Surrogate-model predictions

Formula	Method	Remark	Work of separation [J/m²]
P63/mmc Co(10-10) on Pbca ZnSb(100)	ML-predicted r²SCAN+rVV10	this method failed a lab check: work of separation	2.18
RhSi(100)/NbAs(101) stack	ML-predicted r²SCAN+rVV10	-	2.48
P-3m1 Ac2O3(0001) on P-3m1 Mg3Sb2(0001)	ML-predicted r²SCAN+rVV10	-	1.11
KSmS2(10-14)/cubic CuI(110) stack	ML-predicted r²SCAN+rVV10	-	0.58
NiS(11-20)/Ti5Se4(110) stack	ML-predicted r²SCAN+rVV10	-	1.11
CuInS2(110)/RbSmO2(10-14) stack	ML-predicted r²SCAN+rVV10	-	0.8
Cs2ZrCl6(111)/PbTi3O7(001) stack	ML-predicted r²SCAN+rVV10	-	0.53
PtSe2(0001)/TaN(10-11) (P-6m2) stack	ML-predicted r²SCAN+rVV10	-	2.23
Ag2F(10-10)/HfSe3(001) stack	ML-predicted r²SCAN+rVV10	this method failed a lab check: work of separation	0.72
CuS2(110)/tetragonal BaTiO3(210) stack	ML-predicted r²SCAN+rVV10	this method failed a lab check: work of separation	0.83
Mo(110) on Y-ended YB2(11−21) (aluminium diboride structure)	ML-predicted r²SCAN+rVV10	this method has passed no lab check, and failed one on pairs that react	2.4
cubic ZrO2(110)/ZnSiN2(010) stack	ML-predicted r²SCAN+rVV10	-	1.67
Pd16S7(110)/IrO2(100) stack	ML-predicted r²SCAN+rVV10	-	2.41
YTaO4(−111) (M′-fergusonite structure) with a Pd(001) overlayer	ML-predicted r²SCAN+rVV10	this method failed a lab check: a work of adhesion's change between two substrates	1.06
YPt2(111)/Li(110) stack	ML-predicted r²SCAN+rVV10	-	2.56
PdCu3(100)/MoSi2(001) stack	ML-predicted r²SCAN+rVV10	-	3.86
Au(100)/MnPt(001) stack	ML-predicted r²SCAN+rVV10	-	3.98
Fm-3m Al(111) on C2/c SnNb2O6(100)	ML-predicted r²SCAN+rVV10	this method failed a lab check: work of separation	0.53
IrO2(100)/AgAlTe2(110) stack	ML-predicted r²SCAN+rVV10	this method failed a lab check: work of separation	1.63
B-ended W2B(001) (CuAl2 structure) with a Ni(001) overlayer	ML-predicted r²SCAN+rVV10	this method has passed no lab check, and failed one on pairs that react	4.5
P63/mmc MnSb(10-11) on Cmcm NbB(111)	ML-predicted r²SCAN+rVV10	-	2.84
I4/mmm Pt2Si(101) on Pm-3m MgAu(111)	ML-predicted r²SCAN+rVV10	-	2.3
TaSb2(20-1)/Cs2PbCl6(100) stack	ML-predicted r²SCAN+rVV10	this method failed a lab check: work of separation	0.22
Fm-3m Ir(100) on P63/mmc Ti2GaN(10-11)	ML-predicted r²SCAN+rVV10	-	4.9